Estimates, from a fitted model

For each compound: ML-estimated band gap [eV]; ML-estimated mean atomic volume [Å³]
Cu0.515K0.4464Tl0.0496In1.023Te1.966 = 0.95 32.0
BaLi<sub>2</sub>SnC<sub>4</sub> = 2.30 17.81
LaSI = 3.53 32.1
CsZn4Tl5Te12 = 0.87 33.0
Cd0.46Be0.54Se = 2.99 21.6
Cu<sub>1.75</sub>Ag<sub>0.2</sub>Zn<sub>1.1</sub>Sn<sub>0.96</sub>Se<sub>4</sub> = 1.02 23.2
Y<sub>2</sub>Nb<sub>1.2</sub>P<sub>1.8</sub>N<sub>7</sub> = 2.52 12.02
Ge<sub>0.8</sub>Si<sub>0.2</sub>O<sub>2</sub> = 5.52 12.73